At the ML-r2SCAN meta-GGA level, CaRhAu (Imma) shows a Drude plasma energy (maximum over directions) of 4.3 eV.
According to ML-r2SCAN meta-GGA, SnTh₄Zn₃ (R3̄m, #166) has a daylight transmittance of a 10 nm film of 17 %.
At the ML-r2SCAN meta-GGA level, La₅N₄O (I4/m, #87) shows an ε″ (interband, 0.75 eV) of 0.8.
At the ML-r2SCAN meta-GGA level, Au₂C₂Sn (Immm, #71) shows an atomization energy per atom of 4.9 eV atom⁻¹.